Machine-learning estimates, not calculations

formula, space group, system, theory, remark, result
polar orthorhombic HfO2, -, S on O's site next to Si on Hf's site, surrogate HSE06, shallow levels aren't counted, (+8/+6) level measured from the valence band maximum 0.5 eV
"hafnon, HfSiO4", -, Cu_Si-V_Hf complex, estimated HSE06, shallow levels aren't counted, energy of the -1/-3 transition above the valence band top 2.2 eV
InGaZnO4, P2/m, "interstitial F next to interstitial Mn, an ordered alloy", ML-predicted HSE06, shallow levels aren't counted, thermodynamic charge transition level (+3/+2) from the valence band 0.58 eV
α-Al2O3, -, Be on Al's site next to Mn on Al's site, ML-predicted HSE06, shallow levels aren't counted, thermodynamic +1/0 level above the valence band 1.33 eV
alpha-quartz SiO2, P3221, cadmium replacing a silicon atom paired with a copper interstitial, ML-HSE06, shallow levels aren't counted, +1/0 charge-state transition energy above the VBM 2.25 eV
4H-SiC, -, Zn in place of one C atom next to a Fe interstitial, estimated HSE06, shallow levels aren't counted, ε(+2/+1) referenced to the valence band edge 0.28 eV
rhombohedral LaAlO3, -, Zr_Al-V_O pair, ML-estimated HSE06, shallow levels aren't counted, transition level above valence band (+1/0) 5.31 eV
zinc-blende InP, -, nearest-neighbour pair of Zn on the In sublattice and the Cr_i defect, estimated HSE06, shallow levels aren't counted, position of the +1/0 level above the VBM 0.82 eV
β-Ga2O3, -, one Nb atom in place of a host Ga atom paired with the Ga vacancy at nearest-neighbour distance, ML-estimated HSE06, shallow levels aren't counted, (+1/0) level measured from the valence band maximum 1.31 eV
silicon, -, nearest-neighbour pair of interstitial Na and Bi at a site normally held by Si, surrogate HSE06, shallow levels aren't counted, transition level above valence band (+2/+1) 0.78 eV
anatase TiO2, -, Nb in place of one Ti atom next to a Ni atom occupying a Ti site, estimated HSE06, shallow levels aren't counted, transition level above valence band (+1/-1) 1.51 eV
cubic Y2O3, Ia-3, "extra, interstitial N atom beside Hf replacing an Y atom", ML-HSE06, shallow levels aren't counted, (-1/-2) level measured from the valence band maximum 4.12 eV
wurtzite AlN, -, C on Al's site next to Ga on Al's site, ML-estimated HSE06, shallow levels aren't counted, thermodynamic +2/+1 level above the valence band 0.29 eV
quartz-type GeO2, -, Be at a site normally held by Ge and Fe at a site normally held by Ge on neighbouring sites, estimated HSE06, shallow levels aren't counted, location of ε(0/-1) above the valence band edge 2.5 eV
wurtzite GaN, P63mc, Y_Ga-V_Ga complex, ML-HSE06, shallow levels aren't counted, 0/-1 thermodynamic level (from VBM) 1.46 eV
cubic Sc2O3, -, manganese atom at an interstitial site beside arsenic at an oxygen site, surrogate HSE06, shallow levels aren't counted, transition level above valence band (+8/+6) 0.8 eV
ZnTe, F-43m, Hf on the Zn sublattice as a nearest neighbour of interstitial Na, ML-estimated HSE06, shallow levels aren't counted, +3/+1 level relative to the VBM 1.06 eV
monoclinic zirconium dioxide, P21/c, I incorporated on the O sublattice neighboring vanadium at an interstitial site, ML-HSE, shallow levels aren't counted, (2−/1−) charge transition level above the VBM 4.95 eV
2H-MoS2, P63/mmc, Se on the S sublattice directly beside the Mg-on-Mo substitution, ML-HSE06, shallow levels aren't counted, ε(0/-1) − E_V 0.37 eV
cubic GaP, -, Ti_Ga-V_P pair, ML-predicted HSE06, shallow levels aren't counted, ε(+2/+1) above the valence band maximum 0.49 eV
wurtzite BeO, -, extra Ni atom between lattice sites and the F interstitial on neighbouring sites, surrogate HSE06, shallow levels aren't counted, ε(0/-1) − E_V 5.59 eV
"SiGe, ordered as zinc blende (the real alloy is random)", -, Pd on Ge's site next to Sb on Ge's site, ML-HSE06, shallow levels aren't counted, thermodynamic 0/-1 level above the valence band 0.76 eV
CaF2, Fm-3m, Mg on Ca's site next to N on F's site, ML-estimated HSE06, shallow levels aren't counted, thermodynamic +1/0 level above the valence band 3.23 eV
rock-salt MgO, -, Ni at an interstitial site immediately neighbouring the Nb-on-Mg substitution, estimated HSE06, shallow levels aren't counted, transition level above valence band (+4/+3) 1.78 eV